Mg3ZnO4 (P4/mmm), Al on Mg's site, in the growth that favours it most; ML-r2SCAN with HSE06 band edges (remark: further charges may be stable); midgap formation energy: 0.19 eV
orthorhombic gadolinium indium selenide GdInSe3 (Pnma); ML-r2SCAN meta-GGA; conduction-band effective mass: 0.58 m_e
CdSe/In0.5625Al0.4375As0.5P0.1875Sb0.3125 on InAs(110); ML-HSE06 with spin–orbit coupling (remark: this method failed a lab check); ΔE_v (CdSe relative to In0.5625Al0.4375As0.5P0.1875Sb0.3125): -0.96 eV
tetragonal magnesium molybdenum fluoride Mg3Mo2F12 (P-421m); ML-HSE06 hybrid DFT; electronic dielectric constant: 2.15